Approximate values from a learned model for materials that may not exist (not simulated directly):

When BaMg2WN4 [#31] is calculated with ML-r²SCAN, the hole effective mass is 2.0 m_0.
When C14H15BrN2O4 [#4] is calculated with ML-r2SCAN+rVV10, the hole effective mass is 11 m_0.
We ran ML-r²SCAN on ZnNiSn2O6 [#148] and found that its hole effective mass is 5 m_0.
We ran ML-r2SCAN+rVV10 on Sr4SnAs4 [#5] and found that its hole effective mass is 0.7 m_0.
When RbSb5S8 [#8] is calculated with ML-r2SCAN+rVV10, the hole effective mass is 1.4 m_0.
We ran ML-r²SCAN on Li4HF3 [Pm-3m] and found that its hole effective mass is 1.5 m_0.
We ran ML-r2SCAN+rVV10 on BaGeSeS3 [#26] and found that its hole effective mass is 1.4 m_0.
We ran ML-r2SCAN+rVV10 on InS2 [#14] and found that its hole effective mass is 1.2 m_0.
When MgP2N4 [#227] is calculated with an ML model of a calculation of effective masses (r2SCAN on HSE06's structure, without spin-orbit coupling), the mean hole effective mass mh* is 1.3 m_0.
When Sr3NaRhO6 [C2/c] is calculated with ML-r²SCAN, the hole effective mass is 6 m_0.
When Ca3W4O11 [#2] is calculated with ML-r²SCAN, the hole effective mass is 5 m_0.
When TlCr7PdCl7F62 [#5] is calculated with ML-r2SCAN+rVV10, the hole effective mass is 40 m_0.